Estimates, from a fitted model

Columns: ML-estimated bulk modulus [GPa]; ML-estimated Debye temperature [kelvins]; ML-estimated volume per atom [Å³]; ML-estimated total thermal conductivity [W/(m K)]
Ti3Os2 (Fddd), 230 370 15.1 33
CsEuCo4As4, 47 230 19.7 9
K2GdGaGe4O12, 73 390 15.0 2.1
Ge2 Os1, 190 380 15.5 6.1
As1 Ca3 P2 Tb1, 56 340 25 1.7
Sm1.25Gd0.75O3 (C2/m), 140 370 14.9 2.1
Cl7 K5 Rb2, 18 210 33 2.9
Os$_{0.5}$Fe$_{0.5}$, 300 450 12.8 57
Co1 Cu1 F5, 37 340 12.1 3.1
F6 K2 Li1 Y1, 44 370 14.6 1.8
CePt$_{2.95}$Ni$_{0.05}$Si, 130 220 17.9 7.0
Ru1 S4 Zr1, 52 290 19.1 10
Al6 P1, 80 460 18.2 34
Mn0.86Ge0.14S, 64 330 18.9 1.8
Al4 Sc2 Se6 Te3, 32 220 27 1.6
Li4 Si24, 90 580 18.2 12
N4 Ru1 Sc3, 230 620 10.8 12
B1 Re2, 400 440 11.5 31
Fe0.88Mn0.12, 140 440 12.1 37
Ta$_{0.75}$V$_{0.25}$O$_{2}$, 190 460 11.4 3.1
hexagonal C1 Mg1 Ti1 Zr1 (P6$_{3}$/mmc, hexagonal), 100 450 16.5 26
SnC2Br4N4, 10 150 25 1.7
Co2 Ho2 O10 Se1 Sr2, 130 410 12.9 1.9
CaGe3Rh, 90 270 19.1 18
Cr2NiB4O10, 200 790 8.6 9
YbMn2, 67 260 18.1 4.3
Nd1 Sn1 Zn1, 64 280 24 5.2
Br3 Cd1 Na9 O4, 35 310 19.0 1.7
orthorhombic K1 O3 Sn1 Tl1 (Iba2, orthorhombic), 41 230 18.4 1.4
Fe$_{0.003}$Cr$_{0.15}$Al$_{0.852}$HO$_{2}$, 130 820 8.0 5.0
NaB2O4, 36 450 11.1 3.5
Ti$_{3}$Al$_{0.95}$Ga$_{0.05}$C$_{2}$, 160 750 12.7 30